At the ML-r2SCAN+rVV10 level, a (100)-oriented Cs3BaTe3 surface [P2_13] shows an E_vac − E_VBM of 3.1 eV.
At the ML-r²SCAN level, Y2TaC2 [C2/c] shows an ω_p of 2.7 eV.
According to ML-r²SCAN, Y18VCr2SiGe2 [P4_2/mmc] has a predicted electronic band gap of 0.0 eV.
According to ML-r2SCAN+rVV10, La4IrAuTe2 [P2/m] has an ω_p of 2.6 eV.
According to ML-r²SCAN, the (Zn_Os + Os_Zn) defect complex in NbOsIrZn [F-43m] (charge: 0) has a defect formation energy E_form of a closely spaced antisite pair of 0.9 eV.
According to ML-HSE06 with spin–orbit coupling, Al0.1875Ga0.8125As0.3125Sb0.6875/In0.8125Al0.1875As0.125P0.875 on InP(001) (remark: this method failed a lab check) has a band offset CBM(second layer) − CBM(first layer) of -0.3 eV.
At the ML-r2SCAN+rVV10 level, Li(110) in contact with α-silicon nitride-structured Si3N4(10−10) (remark: this method failed a lab check) shows a separation work of 2.6 J m⁻².
According to ML-r2SCAN+rVV10, a ScAl3(100)/BaI2(100) stack (remark: this method failed a lab check) has an ideal work of separation (W_sep) of 0.5 J m⁻².